Estimates, from a fitted model

# ML-estimated electron affinity [eV]; ML-estimated static dielectric constant ε_s; ML-estimated bandgap [electronvolts]; ML-estimated ion-clamped dielectric constant
CH5N2InBr3: 3.47 5.9 3.02 3.14
K3CoF6: 2.41 6.0 3.30 2.02
K9BeB3S10: 1.19 7.2 3.48 3.25
Ba0.8Cu0.2F2 (space group Fm-3m): 2.69 9 3.99 2.28
Zn1.6Sn0.4N2 (space group P63mc): 4.06 13 1.55 6.4
CdIN3H2SO2: 3.07 6.7 3.70 3.42
CsTeCl3: 3.39 9 2.32 3.78
In11Ga12Sb21As2: 4.26 16 0.36 14.5
EuAgCl3: 3.48 9 2.85 3.33
Al2FePbO5: 2.49 14 2.52 3.82
K6SnCNI3: 1.51 7.8 2.07 3.78
ZnWN2: 3.40 21 1.29 11.1
Be2SnTe3: 4.00 18 1.03 10.9
Rb3P: 1.27 11 0.87 6.3
LaMgAl2H11: 2.11 13 3.57 4.60
RbGa: 1.51 13 0.92 10.3
Ti1.02S1.7Se0.3: 5.67 90 0.48 15.4
LiF0.6H0.4 (space group Fm-3m): -0.15 9 7.49 2.42
KMn3W3F19: 4.53 5.6 2.59 2.20
CaCu2SnSe4: 4.00 12 1.50 7.6
AlAgHg2Te4: 4.47 16 0.70 9.7
K3MnF5: 0.01 6.4 6.24 1.91
ClF5: 4.01 4.1 5.02 2.35
Zn1.4Sn0.6N2: 4.31 12 1.42 6.4